Approximate values: calculated results with some random noise added.

We consider Si diffusing interstitially in bixbyite yttrium oxide (charge state 0), for which the approximate HSE barrier to long-range migration in three dimensions is 2.1 eV.
For the metastable (2+/+) defect level below the bottom of the conduction band for a complex of a vacancy on the O sublattice and a substitutional Si impurity at the Ge site (V_O–Si_Ge) in α-quartz germanium dioxide (No. 152) (remark: Si_Ge–v_O(+2) may not be converged), the approximate HSE value is 1.7 eV.
Approximate r2SCAN (Ansatz, unrelaxed) puts the segregation energy E_seg from the bulk for As for Ge in the film (site 7, with 8 Ti and 1 Si as neighbours) at a contact of amorphous Ti0.62(Si,Ge)0.38 on Si0.5Ge0.5, sample 1 at -1.45 eV.
Approximate r2SCAN with HSE06 band edges | VRh3 on 6H-SiC(0001) (remark: this method failed its lab check) | hole Schottky barrier | 1.35 eV
Turning to a complex of a substitutional Na impurity at the Zn site and a substitutional Li impurity at the Zn site (Na_Zn–Li_Zn) in wurtzite zinc oxide, the approximate r²SCAN lowest total energy found for defects 4.56 Å apart minus that of the nearest pair in the -2 charge state amounts to about -0.1 eV.
For reference, the approximate r2SCAN+rVV10 with HSE06 band edges conduction band offset of the top layer with respect to the bottom layer for the tin monoxide/phosphorene vdW heterojunction is 1.82 eV.
For a system consisting of I4̄ zinc thiogallate (100) covered by I222 Ag₂BaSnSe₄(001), the approximate r2SCAN+rVV10 with HSE06 band edges conduction band offset of the film with respect to the substrate is 0.52 eV.
Modelling Au diffusing interstitially in hexagonal boron nitride (charge state +1) with approximate r²SCAN, one finds that the 2D migration barrier in the (0 0 1) plane is 0.4 eV.
With approximate r²SCAN, the average segregation energy per defect for a (101̄1) grain boundary in ruthenium doped interstitially with carbon at position 2 is about -0.54 eV.
For Sn migration by the vacancy mechanism in SiC (P63mc, 4H, on Si's site, paired with a vacancy of Si, charge -2, unpaired electrons: 2), approximate r²SCAN gives the 2D migration barrier in the (0 0 1) plane as about 2.7 eV.
We report the approximate HSE migration barrier E_m in the [0 0 1] direction for Cr diffusing interstitially in rutile tin dioxide (charge state +3, unpaired electrons: 3) (remark: By the program's test, r2SCAN's top is a crossing of two electronic states, and not a smooth saddle) as about 1.9 eV.
For indium substituted for germanium or silicon at the interface of Si₀.₅Ge₀.₅ grown on Si(001) (1.69×10¹⁴ per cm²) (remark: the alloy is an ordered stand-in), we find the approximate HSE solute partitioning energy from silicon into Si₀.₅Ge₀.₅ to be about -0.25 eV.
The approximate r2SCAN+rVV10 with HSE06 band edges data give the electron Schottky barrier for the P3̄m1 titanium ditelluride (0001)/P3₁21 tellurium(101̄0) interface (remark: this method failed a lab check: a barrier's change between two metals on one substrate) as 0.81 eV.
Next is the Al₀.₂₅Ga₀.₇₅As/GaAs(001) heterostructure with an interfacial As atom replaced by O (1.56×10¹⁴ per cm²), where approximate HSE puts the ΔE (substituting for As in bulk Al₀.₂₅Ga₀.₇₅As, relative to the main interface site) at about 0.00 eV.
The approximate HSE06 (VASP, unrelaxed, spin: True) result for the segregation energy E_seg from the bulk of B_Si at the a-Ti₀.₅₀Si₀.₅₀/Si contact (plane 3, site 1, 4 Si neighbours, wide sample 1) is about -1.3 eV.
If you need the pairing energy (Fermi level in the middle of the gap, isolated defects minus complex) for a complex of a vacancy on the O sublattice and a substitutional Ga impurity at the Sn site (V_O–Ga_Sn) in rutile tin dioxide, approximate HSE gives 1.32 eV.
We report the approximate HSE highest TS energy among impurity hops for Si-vacancy-assisted migration of Si-site Se in diamond-cubic silicon (charge state +1, unpaired electrons: 1) (remark: The lowest form's or the saddle's largest moves, in the smaller cell and then in HSE06, add up to over 0.8 Å, so HSE06's value is less sure) as 1.70 eV.
Result for Cu as an interstitial at the interface of AlAs on GaAs(001) (1.56×10¹⁴ per cm²), approximate HSE level, interface segregation energy with respect to a bulk-like site in GaAs: about -0.2 eV.
